Estimates for ideal, clean interfaces

{"compound": "Nb3Pt(111) (Pm-3n) with a Ti5Si3(0001) (P63/mcm) overlayer", "method": "estimated r2SCAN+rVV10", "work of separation [J/m²]": 4.79}
{"compound": "WSi2(110) (I4/mmm) with a Ru(0001) (P63/mmc) overlayer", "method": "estimated r2SCAN+rVV10", "work of separation [J/m²]": 5.24}
{"compound": "HfIr3(100) (Pm-3m) with a SrNbO3(010) (Pnma) overlayer", "method": "estimated r2SCAN+rVV10", "work of separation [J/m²]": 3.99}
{"compound": "NbAu2(10-10) (P6/mmm) with a ZrH2(101) (I4/mmm) overlayer", "method": "estimated r2SCAN+rVV10", "work of separation [J/m²]": 3.26}